Machine-learning estimates for known or invented materials.

triclinic Na₃Ti₃SiBi₃N₂O₁₉ (No. 1), Na vacancy (V_Na) by ML-r²SCAN with HSE06 band edges (remark: further charges may be stable) => (0/-1) charge transition level above the VBM 1.01 eV
monoclinic CaInF₅ (No. 15), substitutional Li impurity at the Ca site (Li_Ca) by ML-r²SCAN with HSE06 band edges (remark: further charges may be stable) => (0/-1) charge transition level above the VBM 2.72 eV
tetragonal Cu₂GaAlTe₄ (No. 82), substitutional Sb impurity at the Te site (Sb_Te) by ML-r²SCAN+rVV10 with HSE06 band edges (remark: further charges may be stable) => (0/-1) charge transition level above the VBM 0.19 eV
monoclinic Be₂Sn₂As₃P (No. 5), substitutional Li impurity at the Be site (Li_Be) by ML-r²SCAN with HSE06 band edges (remark: further charges may be stable) => (0/-1) charge transition level above the VBM 0.02 eV
tetragonal AgInS₂ (silver indium sulfide) (No. 122), antisite Ag on the In sublattice (Ag_In) by ML-r²SCAN+rVV10 with HSE06 band edges (remark: further charges may be stable) => (0/-1) charge transition level above the VBM 0.69 eV
monoclinic ZnC₂O₄ (zinc oxalate) (No. 14), substitutional N impurity at the O site (N_O) by ML-r²SCAN with HSE06 band edges (remark: further charges may be stable) => (0/-1) charge transition level above the VBM 1.97 eV
rhombohedral GaSe (gallium selenide) (No. 160), substitutional P impurity at the Se site (P_Se) by ML-r²SCAN+rVV10 with HSE06 band edges (remark: further charges may be stable) => (0/-1) charge transition level above the VBM 0.07 eV
Al2Te2BrCl (Pnnm), Al vacancy by ML-r²SCAN+rVV10 with HSE06 band edges (remark: further charges may be stable) => (0/-1) charge transition level above the VBM 1.28 eV
monoclinic Si₈H₈O₂ (No. 14), H vacancy (V_H) by ML-r²SCAN+rVV10 with HSE06 band edges (remark: further charges may be stable) => (0/-1) charge transition level above the VBM 2.39 eV
BLuO3 (Pnma), interstitial Lu by ML-r²SCAN with HSE06 band edges (remark: further charges may be stable) => (0/-1) charge transition level above the VBM 5.66 eV
alpha-BaHf(PO₄)₂, substitutional Al impurity at the Hf site (Al_Hf) by ML-HSE06 hybrid DFT (remark: further charges may be stable) => (0/-1) charge transition level above the VBM 0.88 eV
cubic Ba₂AlRuO₆ (No. 225), O vacancy (V_O) by ML-HSE06 hybrid DFT (remark: further charges may be stable) => (0/-1) charge transition level above the VBM 1.96 eV
δ-strontium metasilicate, substitutional N impurity at the O site (N_O) by ML-HSE06 hybrid DFT (remark: further charges may be stable) => (0/-1) charge transition level above the VBM 2.47 eV
Y2ZnS4 (Pnma), Hf on Y's site by ML-r²SCAN with HSE06 band edges (remark: further charges may be stable) => (0/-1) charge transition level above the VBM 3.32 eV
orthorhombic GeTe (germanium telluride) (No. 62), substitutional vanadium impurity at the Te site by ML-r²SCAN+rVV10 with HSE06 band edges (remark: further charges may be stable) => (0/-1) charge transition level above the VBM 0.19 eV
Ra3SrS4 (Cmmm), Sr vacancy by ML-HSE06 hybrid DFT (remark: further charges may be stable) => (0/-1) charge transition level above the VBM 0.71 eV